Compound & Space group & System & Functional & Remark & Result \\
\hline
As & P63/mmc & dilute S solute & ML-r2SCAN+rVV10 & - & enthalpy of dissolution of the solute from its elemental form 0.10 eV \\
VSn2 on diamond(001) & - & - & ML-r2SCAN with HSE06 band edges & this method failed a lab check & ΦBn 4.16 eV \\
TiNi3 deposited on GaN(0001) & - & - & ML-r2SCAN with HSE06 band edges & this method failed a lab check & ΦBn 1.06 eV \\
orthorhombic KTlBr4 & Pnma, orthorhombic & - & ML-r2SCAN+rVV10 & - & hole mass 2.70 m_0 \\
rhombohedral PdCoO2(01-12)/orthorhombic BaZnF4(110) interface, fit 2 & - & - & ML-r2SCAN+rVV10 with HSE06 band edges & this method failed a lab check & ΦBn 3.12 eV \\
GeO2 & P42/nmc & Sn on Ge's site & ML-r2SCAN+rVV10 with HSE06 band edges & further charges may be stable & E(−/0) - E_VBM 4.56 eV \\
monoclinic SrAgTaS4 & P21/m, monoclinic & antisite S on the Ta sublattice (S_Ta) & ML-r2SCAN with HSE06 band edges & further charges may be stable & E(0/+) - E_VBM 0.96 eV \\
P6/mmm TaB2(0001) on P-4m2 InGaAs2(100) [zincblende (110)] & - & - & ML-r2SCAN+rVV10 with HSE06 band edges & this method failed a lab check & ΦBn -0.20 eV \\
trigonal LiTa2MnMo4O12 & P3m1, trigonal & - & ML-r2SCAN+U & - & electron band mass 6.4 m_0 \\
BaCaV2O7 & Pnma & - & ML-r2SCANh & without LO-TO splitting & highest Γ-point phonon frequency 997 cm^-1 \\
body-centered cubic Ta & - & dilute limit of Se doping & ML-r²SCAN & - & enthalpy of dissolution of the solute from its elemental form 0.08 eV \\
amorphous N57Ni32Hf11 & - & - & ML-r²SCAN & a learned potential made the glass & formation energy per atom (E_form) -0.23 eV/atom \\